A fitted model's guesses for real and hypothetical materials

rhombohedral Sr2IrZn intermetallic in #160
functional: ML-DFT (r2SCAN)
mean linear CTE at 300 K: 14.7 ppm/°C

cubic Al in #225, Ge at infinite dilution
functional: ML-DFT (r2SCAN)
E_sol relative to the pure solute element: 0.68 eV

tetragonal LiCuIn4 intermetallic in #97
functional: ML-DFT (r2SCAN)
bare plasma frequency ω_pl: 7.11 eV

amorphous (B2O3)0.56(Al2O3)0.44
functional: ML-r²SCAN with HSE06's shift
remark: a learned potential made the glass; this method failed a lab check
predicted Tauc gap: 6.88 eV

orthorhombic CsUGaGe3S10 in #63
functional: ML-r²SCAN+rVV10
conduction-band effective mass: 13.8 m_0

Cr3Ge on InGaP2(110)
functional: ML-r²SCAN with HSE06 band edges
remark: this method failed a lab check
n-type Schottky barrier: 0.77 eV

BaIn2Sb2 in R-3m
functional: ML-r²SCAN+rVV10
predicted energy gap: 0.00 eV

triclinic C18H14CuN8 in #2
functional: ML-r²SCAN+rVV10
conduction-band effective mass: 24.8 m_0